ML estimates for possibly hypothetical materials:

## ZnN2O6 (Pbcn, no. 60), nitrogen-on-zinc antisite
ML-DD-RSH-CAM results
remark: further charges may be stable
acceptor ionization energy (0/-1): 5.15 eV

## ZnSiAs2 (I-42d, no. 122), native arsenic interstitial
ML-DFT-HSE06 results
remark: further charges may be stable
acceptor ionization energy (0/-1): 1.07 eV

## HgCu2GeS4 (Pmn21, no. 31), germanium-on-mercury antisite
ML-r2SCAN with HSE06 band edges results
remark: further charges may be stable
acceptor ionization energy (0/-1): 1.32 eV

## Zn2SrSi2O7 (Cmcm, no. 63), zinc vacancy defect
ML-DFT-HSE06 results
remark: further charges may be stable
acceptor ionization energy (0/-1): 1.13 eV

## SrMgC2O6 (R-3c, no. 167), native oxygen interstitial
ML-r2SCAN with HSE06 band edges results
remark: further charges may be stable
acceptor ionization energy (0/-1): 2.49 eV

## GeSi11C12 (P31m), Bi on Ge's site
ML-r2SCAN with HSE06 band edges results
remark: further charges may be stable
acceptor ionization energy (0/-1): 2.50 eV

## RbLiTiSe3 (C2/c), Gd on Li's site
ML-DFT-HSE06 results
remark: further charges may be stable; 4f levels left out
acceptor ionization energy (0/-1): 1.85 eV

## GeSe2O6 (Pa-3, no. 205), hydrogen interstitial
ML-DFT-HSE06 results
remark: further charges may be stable
acceptor ionization energy (0/-1): 4.15 eV

## ZnBaAsF (P4/nmm, no. 129), cesium atom occupying a barium lattice site
ML-DFT-HSE06 results
remark: further charges may be stable
acceptor ionization energy (0/-1): 0.02 eV

## C12H16Br2O2 (P-1, no. 2), bromine vacancy defect
ML-DD-RSH-CAM results
remark: further charges may be stable
acceptor ionization energy (0/-1): 5.42 eV

## GeSe2 (Fdd2, no. 43), tin atom occupying a germanium lattice site
ML-r2SCAN+rVV10 with HSE06 band edges results
remark: further charges may be stable
acceptor ionization energy (0/-1): 2.18 eV

## Ag2LiP3S9 (C2/m, no. 12), phosphorus-on-silver antisite
ML-r2SCAN+rVV10 with HSE06 band edges results
remark: further charges may be stable
acceptor ionization energy (0/-1): 2.05 eV

## CaB2As2P2 (P21/c, no. 14), native arsenic interstitial
ML-r2SCAN with HSE06 band edges results
remark: further charges may be stable
acceptor ionization energy (0/-1): 0.59 eV

## CdSiAs2 (I-42d, no. 122), aluminum atom occupying a silicon lattice site
ML-r2SCAN with HSE06 band edges results
remark: further charges may be stable
acceptor ionization energy (0/-1): 0.02 eV

## CdSiP2 (I-42d), P on Cd's site
ML-r2SCAN with HSE06 band edges results
remark: further charges may be stable
acceptor ionization energy (0/-1): 1.33 eV

## BaGeSi3O9 (P-6c2, no. 188), praseodymium atom occupying a barium lattice site
ML-DFT-HSE06 results
remark: further charges may be stable; 4f levels left out
acceptor ionization energy (0/-1): 5.20 eV

## SnCuDy3S7 (P63, no. 173), nitrogen atom occupying a sulfur lattice site
ML-r2SCAN with HSE06 band edges results
remark: further charges may be stable; 4f levels left out
acceptor ionization energy (0/-1): 0.79 eV

## DyKS2 (R-3m, no. 166), tungsten atom occupying a dysprosium lattice site
ML-r2SCAN+rVV10 with HSE06 band edges results
remark: further charges may be stable; 4f levels left out
acceptor ionization energy (0/-1): 2.99 eV

## CsOH (Pnma), C on O's site
ML-r2SCAN with HSE06 band edges results
remark: further charges may be stable
acceptor ionization energy (0/-1): 4.26 eV

## PtZnF6 (R-3, no. 148), sulfur atom occupying a fluorine lattice site
ML-r2SCAN with HSE06 band edges results
remark: further charges may be stable
acceptor ionization energy (0/-1): 3.52 eV

## SnO2 (Pnma, no. 62), tantalum atom occupying a tin lattice site
ML-DFT-HSE06 results
remark: further charges may be stable
acceptor ionization energy (0/-1): 3.63 eV

## PbCaSr2Se4 (P4/mmm, no. 123), selenium-on-calcium antisite
ML-r2SCAN+rVV10 with HSE06 band edges results
remark: further charges may be stable
acceptor ionization energy (0/-1): 0.89 eV

## Al2ZnGeN4 (I-42m, no. 121), silver atom occupying a zinc lattice site
ML-DD-RSH-CAM results
remark: further charges may be stable
acceptor ionization energy (0/-1): 2.31 eV

## Al7Ga5Cu12S24 (P1, no. 1), aluminum vacancy defect
ML-r2SCAN with HSE06 band edges results
remark: further charges may be stable
acceptor ionization energy (0/-1): 0.36 eV